Predictions of a model fitted to DFT.

When Er5Si3 on β-Ga2O3(001) is calculated with ML-r2SCAN with HSE06 band edges (remark: this method failed a lab check; 4f levels left out), the electron barrier is -0.12 eV.
When amorphous Ti62Hf30B8 is calculated with ML-r²SCAN (remark: a learned potential made the glass), the formation energy is 0.03 eV/atom.
We ran ML-r²SCAN on IrGe deposited on GaSb(110) and found that its interface energy is 0.64 J/m².
We ran ML-r2SCAN+rVV10 on bilayer CrCoTe$_4$ (remark: this method failed a lab check) and found that its work of separation is 0.513 J/m².
We ran ML-HSE on the H interstitial in rhombohedral PtO$_2$N$_2$ (R$\bar{3}$m) (remark: further charges may be stable) and found that its transition level above valence band (0/-1) is 2.75 eV.
When Zr2Pd on AlN(000-1) is calculated with ML-r2SCAN with HSE06 band edges (remark: this method failed a lab check), the electron barrier is 1.34 eV.
When Cu6Ag3TeS2 (P-62m) is calculated with ML-r²SCAN, the energy of formation is -0.04 eV/atom.
When a-Al–B–O (35.2 at.% Al, 4.8 at.% B and 60 at.% O) is calculated with ML-r2SCAN+rVV10 (remark: a learned potential made the glass), the Young's modulus is 153 GPa.
We ran ML-HSE on Rh on the Zn site in cubic zinc rhodium oxide ZnRh$_2$O$_4$ (Fd$\bar{3}$m) (remark: further charges may be stable) and found that its transition level above valence band (0/-1) is 2.55 eV.
We ran ML-HSEsol on orthorhombic MgAuSeI (Pmc2$_1$) and found that its electronic permittivity is 4.51.
We ran ML-r²SCAN on the Pt–Se antisite pair in tetragonal platinum selenide PtSe (P4$_2$/mmc) (charge: 0) and found that its energy to exchange two nearby atoms is 3.05 eV.
We ran ML-r2SCAN+rVV10 on bilayer AlTe (remark: this method failed a lab check) and found that its work of separation is 0.215 J/m².
When a-SiO$_2$/a-HfO$_2$ (oxide layer: 50% Ho + 50% Sc) is calculated with ML-r²SCAN (remark: a learned potential made the glass; this method failed a lab check; the HfO2 is largely crystalline), the threshold shift is -0.247 V.
We ran ML-r²SCAN on the (20-1) surface of C12H21NO3S (P21) and found that its ionization energy is 5.25 eV.
When monoclinic Sn$_2$O$_2$(TeO$_3$) (C2/c) is calculated with ML-r2SCAN+rVV10 (remark: without LO-TO splitting), the top optical phonon is 764 cm-1.
We ran an ML model of the study of adsorption in HSE06+D4 (starting from r2SCAN+rVV10's structures) on the tetragonal AuCuHgSnSe$_4$ (0 0 1) surface (I$\bar{4}$) and found that its adsorption energy of S by HSE06+D4 is 0.78 eV.
We ran ML-r²SCAN on monoclinic lutetium vanadium palladium selenide Lu$_4$V$_8$Pd$_3$Se$_{24}$ (C2/c) and found that its shear modulus is 23.4 GPa.
When SrCaPBr (R3m) is calculated with ML-r2SCAN+rVV10, the hole mass is 3.12 m_e.
When 1L MoSi$_2$N$_4$/TiC(100) is calculated with ML-r2SCAN+rVV10, the unrelaxed work of separation is 0.39 J/m².
When Fe2Zn2C (P-3m1) is calculated with ML-r²SCAN, the energy of formation is 0.08 eV/atom.
When the (01-12) surface of MnAu3Sn4 (P3m1) is calculated with ML-r²SCAN, the surface energy is 0.66 J/m2.
We ran ML-r2SCAN+rVV10 on the rhombohedral strontium zinc titanium oxide SrZnTi$_2$O$_6$ (01$\bar{1}$2) surface (R3) and found that its surface energy is 1.16 J/m2.
We ran ML-r2SCAN with HSE06's shift on a-W–Al–Zr–O (19.9 at.% W, 3.8 at.% Al, 3.6 at.% Zr and 72.7 at.% O) (remark: a learned potential made the glass; this method failed a lab check) and found that its predicted Tauc gap is 4.15 eV.
We ran ML-r2SCAN, quasi-harmonic to first order on orthorhombic Ba$_8$P$_3$N (C222) and found that its mean linear thermal expansion at 300 K by r2SCAN is 15.5 10⁻⁶/K.
When a neutral Ge vacancy in orthorhombic barium germanide Ba$_2$Ge (Pnma) (Ge-rich) is calculated with ML-r²SCAN, the defect formation energy is 2.35 eV.
We ran ML-r2SCAN+rVV10 on a film of hexagonal MnSb(10$\bar{1}$0) on cubic GaAs(110), coincidence cell 2 (remark: this method failed a lab check) and found that its work of separation is 0.95 J/m².
We ran ML-HSE on BaTa2O4 (Pbcm) and found that its predicted band gap is 1.45 eV.
When rhombohedral Sr$_3$Ge$_2$Te$_6$ (R$\bar{3}$c) is calculated with ML-HSE, the predicted band gap is 1.90 eV.
We ran ML-r2SCAN+rVV10 on a-Sn–Al–In–O (21.7 at.% Sn, 11.1 at.% Al, 2.9 at.% In and 64.3 at.% O) (remark: a learned potential made the glass) and found that its density is 5.83 g/cm³.
We ran ML-r²SCAN on Sr8ZnPb7N24 (Pm-3m) and found that its shear modulus is 44.9 GPa.
When Fe replacing Ga in orthorhombic strontium gallium aluminum selenide Sr$_2$GaAlSe$_5$ (Cmc2$_1$) is calculated with ML-r2SCAN+rVV10 with HSE06 band edges (remark: further charges may be stable), the transition level above valence band (0/-1) is 1.38 eV.
We ran ML-r2SCAN+U on the monoclinic barium cobalt fluoride Ba$_2$CoF$_6$ (1 0 $\bar{2}$) surface (P2$_1$/c) (from the bulk band edges) and found that its ionization energy is 6.00 eV.